crystal	symmetry	functional	optical dielectric constant (real part, 633 nm)
GaZn₂Al₉Ca₉Ge₆	P6̄2m	ML-r²SCAN	2
AlAu₆Sr	R3̄	ML-r²SCAN	-11
Cu4SnTe4	R3m	ML-r2SCAN+rVV10	7
Mo₂Al₃Nb₄Sr	Cmmm	ML-r²SCAN	4
Ni₉U₂Y	R3̄m	ML-r²SCAN	-5
SrAu2Cu4	P42/mnm	ML-r²SCAN	-9
RuNbTa	I4mm	ML-r²SCAN	6
V₂Ga₄Ca₃	C2/m	ML-r²SCAN	3